Surrogate-model predictions

{"compound": "SrO(100) on a Si3Ge(110) [diamond structure (100)] substrate", "method": "ML-predicted r2SCAN+rVV10", "work of separation [J/m2]": 0.92}
{"compound": "TiSe(10-10) on a Cr3C2(001) substrate", "method": "ML-predicted r2SCAN+rVV10", "work of separation [J/m2]": 2.66}
{"compound": "Hf(0001) on top of CaWO4(112)", "method": "ML-predicted r2SCAN+rVV10", "remark": "this method failed a lab check: a work of adhesion's change between two substrates", "work of separation [J/m2]": 1.96}
{"compound": "LiF(100) on a ScPtSb(100) substrate", "method": "ML-predicted r2SCAN+rVV10", "work of separation [J/m2]": 0.36}
{"compound": "Pnnm CuSe2(001) on Fddd Ag2SeO4(001)", "method": "ML-predicted r2SCAN+rVV10", "remark": "this method failed a lab check: work of separation", "work of separation [J/m2]": 0.7}
{"compound": "cubic ZrO2(110) on a TlI(010) substrate", "method": "ML-predicted r2SCAN+rVV10", "work of separation [J/m2]": 0.6}
{"compound": "ThNi2(10-11) on a LiBr(100) substrate", "method": "ML-predicted r2SCAN+rVV10", "remark": "this method failed a lab check: work of separation", "work of separation [J/m2]": 0.56}
{"compound": "HoMg(100) on a ZrSe3(001) substrate", "method": "ML-predicted r2SCAN+rVV10", "remark": "this method failed a lab check: work of separation", "work of separation [J/m2]": 3.26}
{"compound": "P41212 Ti5Si4(101) on I41/amd Sn(100)", "method": "ML-predicted r2SCAN+rVV10", "work of separation [J/m2]": 2.13}
{"compound": "I4/mmm ZrAl3(101) on Cmcm ZrGe2(021)", "method": "ML-predicted r2SCAN+rVV10", "work of separation [J/m2]": 2.73}
{"compound": "LaScO3(100) on a NaYS2(10-14) substrate", "method": "ML-predicted r2SCAN+rVV10", "work of separation [J/m2]": 1.04}
{"compound": "LaRh(001) on a SrSe(100) substrate", "method": "ML-predicted r2SCAN+rVV10", "remark": "this method failed a lab check: work of separation", "work of separation [J/m2]": 0.79}
{"compound": "P63/mmc Zr3Al3C5(0001) on P3121 AlAsO4(0001)", "method": "ML-predicted r2SCAN+rVV10", "remark": "this method failed a lab check: work of separation", "work of separation [J/m2]": 3.09}
{"compound": "Pd4Se(100) on a BaCu2Se2(001) substrate", "method": "ML-predicted r2SCAN+rVV10", "remark": "this method failed a lab check: work of separation", "work of separation [J/m2]": 2.28}
{"compound": "PtIn2(110) on a hexagonal BN(0001) substrate", "method": "ML-predicted r2SCAN+rVV10", "remark": "this method failed a lab check: work of separation", "work of separation [J/m2]": 0.34}
{"compound": "Gd2BiO2(001) on a CdF2(110) substrate", "method": "ML-predicted r2SCAN+rVV10", "remark": "this method failed a lab check: work of separation", "work of separation [J/m2]": 2.9}
{"compound": "Fd-3m LuRh2(110) on P-3m1 Hf2N2S(01-11)", "method": "ML-predicted r2SCAN+rVV10", "remark": "this method failed a lab check: work of separation", "work of separation [J/m2]": 2.12}
{"compound": "Rh(111) on an YGe(001) substrate", "method": "ML-predicted r2SCAN+rVV10", "work of separation [J/m2]": 3.39}
{"compound": "PdAs2(110) on an InGaAs2(100) [zincblende (110)] substrate", "method": "ML-predicted r2SCAN+rVV10", "remark": "this method failed a lab check: work of separation", "work of separation [J/m2]": 1.33}
{"compound": "CuAl(001) on a GdSb(100) substrate", "method": "ML-predicted r2SCAN+rVV10", "work of separation [J/m2]": 1.7}
{"compound": "PtSe2(0001) on a Cu2CdSiS4(010) substrate", "method": "ML-predicted r2SCAN+rVV10", "remark": "this method failed a lab check: work of separation", "work of separation [J/m2]": 0.41}
{"compound": "Pd2Si(0001) on a SrPd5(10-10) substrate", "method": "ML-predicted r2SCAN+rVV10", "work of separation [J/m2]": 3.34}
{"compound": "Ni(111) on an AlF3(0001) substrate", "method": "ML-predicted r2SCAN+rVV10", "remark": "this method failed a lab check: work of separation", "work of separation [J/m2]": 0.43}
{"compound": "CaWO4(112) on a GeS(100) substrate", "method": "ML-predicted r2SCAN+rVV10", "work of separation [J/m2]": 0.28}